Neural-network predictions for possibly hypothetical materials (not simulated directly)

Compound, Method, Remark, Schottky barrier Φn [eV]
TiW(110) [Fd-3m] [bcc (110)]/Ca2Si(100) [Pnma] stack, ML-r2SCAN+rVV10 with HSE06 band edges, this method failed a lab check, 0.07
WC(10-11) [P-6m2]/CaZn2P2(0001) [P-3m1] stack, ML-r2SCAN+rVV10 with HSE06 band edges, this method failed a lab check, 0.63
Ni3P(100) [I-4]/Cu2HgSiS4(010) [Pmn21] stack, ML-r2SCAN+rVV10 with HSE06 band edges, this method failed a lab check, 0.59
"TiAl(110) [P4/mmm]/PbZrO3(001) [Pbam] stack, fit 2", ML-r2SCAN+rVV10 with HSE06 band edges, this method failed a lab check, 0.33
"Mo2N(001) [I41/amd]/Ba2MgWO6(100) [Fm-3m] stack, fit 2", ML-r2SCAN+rVV10 with HSE06 band edges, this method failed a lab check, 0.70
Ta2Ni(110) [I4/mcm]/SrZnF4(112) [I41/a] stack, ML-r2SCAN+rVV10 with HSE06 band edges, this method failed a lab check, 1.24
P6/mmm TaB2(0001) on I-42d CuAlTe2(110), ML-r2SCAN+rVV10 with HSE06 band edges, this method failed a lab check, 1.09
"Pm-3m RuAl(110) on P63/mmc BaAgP(11-20), fit 3", ML-r2SCAN+rVV10 with HSE06 band edges, this method failed a lab check, 0.21